- HgGa2S2 (C2/m, monoclinic): ML-r2SCAN+rVV10 effective mass of holes 0.4 mₑ
- Sr3CdO4 (P2_1/c, monoclinic): ML-r2SCAN effective mass of holes 2.4 mₑ
- ThAgAsO (C2/m, monoclinic): ML-r2SCAN effective mass of holes 0.31 mₑ
- MgCdS2 (Pnma, orthorhombic): ML-r2SCAN+rVV10 effective mass of holes 1.3 mₑ
- K3Rb3Ca5Cu3P11 (P6322): ML-r2SCAN+rVV10 effective mass of holes 0.9 mₑ
- Sc2GeTe4 (P2/m, monoclinic): ML-r2SCAN+rVV10 effective mass of holes 0.3 mₑ
- NaInSnPN (R3m): ML-r2SCAN+rVV10 effective mass of holes 0.5 mₑ
- BaSrCaMgGe2O8 (P3m1, trigonal): ML-r2SCAN effective mass of holes 3 mₑ
- strontium metaphosphate (Cc, monoclinic): ML-r2SCAN effective mass of holes 10 mₑ
- CuGaF6 (R-3): ML-r2SCAN effective mass of holes 11 mₑ
- CsNaLiAlO3 (Ama2, orthorhombic): ML-r2SCAN effective mass of holes 5 mₑ
- PbAl2O5 (Cmcm, orthorhombic): ML-r2SCAN effective mass of holes 1.6 mₑ
- MgCoB4O8 (Cmce, orthorhombic): ML-r2SCAN effective mass of holes 14 mₑ
- Sc2S2ICl (Pmm2, orthorhombic): ML-r2SCAN+rVV10 effective mass of holes 0.6 mₑ
- C28H22Cl2CuN6O2Pb2 (P-1, triclinic): ML-r2SCAN+rVV10 effective mass of holes 15 mₑ
- Al3Zn6BiS12 (C2/c, monoclinic): ML-r2SCAN effective mass of holes 1.7 mₑ
- Li6CuIn4O10 (P1, triclinic): ML-r2SCAN effective mass of holes 9 mₑ
- K(NH3)2Br (Cc): ML-r2SCAN+rVV10 effective mass of holes 6 mₑ
- K2Zn3H8 (Pc): ML-r2SCAN effective mass of holes 1.6 mₑ
- CsIn3I3Br3 (P2_1/c, monoclinic): ML-r2SCAN+rVV10 effective mass of holes 2.6 mₑ
- Sc2AlGaN4 (R3, rhombohedral): ML-r2SCAN effective mass of holes 2.5 mₑ
- RbTlFe2Te2S2 (P31m): ML-r2SCAN+rVV10 effective mass of holes 1.2 mₑ
- C7H3F3O2 (P2_1/c, monoclinic): ML-r2SCAN+rVV10 effective mass of holes 7 mₑ
- LiAgGa2Se4 (I-4, tetragonal): ML-r2SCAN+rVV10 effective mass of holes 0.9 mₑ